MnY2Ca4As2 [P4/mmm, no. 123], (112) slab; ML-r2SCAN meta-GGA; γ_surf: 0.70 J m-2
Ta [Im-3m], dilute Sn solute; ML-r2SCAN meta-GGA; enthalpy of solution from the pure element: -0.36 eV
AlP(110)–Fe interface; ML-r2SCAN meta-GGA; interface energy E_int: 3.65 J m-2
Cs2MoO10Te2 [P2_1/c, no. 14], molybdenum-on-tellurium antisite defect, in the growth that favours it most; ML-r2SCAN+rVV10 with HSE06 band edges (remark: further charges may be stable); midgap formation energy: 0.52 eV
amorphous Si33Zn30B23Hf14 oxide; ML-r2SCAN+rVV10 (remark: a learned potential made the glass); E: 73 GPa
HoBa2Cl7 [P2_1/c, no. 14], (10-2) slab; ML-r2SCAN meta-GGA (remark: 4f levels left out); VBM depth below vacuum: 7.43 eV
ZnTaSi2 [I4/mmm, no. 139]; ML-r2SCAN meta-GGA; modulus of elasticity in shear: 100 GPa
Zr (zirconium) [P6_3/mmc, no. 194], dilute-limit Mo incorporation; ML-r2SCAN meta-GGA; enthalpy of solution from the pure element: 1.24 eV